Machine-learning estimates, not calculations

ML-estimated r2SCAN meta-GGA run on silver, diffusion of Ag-site Pd via Ag vacancies finished: migration barrier = 0.73 eV
estimated r2SCAN meta-GGA run on AlAs (F-43m), Bi migration by the interstitial mechanism, zinc-blende, charge +1 finished: migration barrier = 1.18 eV
ML-estimated r2SCAN meta-GGA run on hexagonal lanthanum oxide (#164), diffusion of interstitial Zr, q = +2 finished: migration barrier = 1.62 eV
surrogate HSE06 hybrid DFT run on Ge (Fd-3m), Ru migration by the interstitial mechanism, diamond-cubic, charge +1 finished: migration barrier = 0.63 eV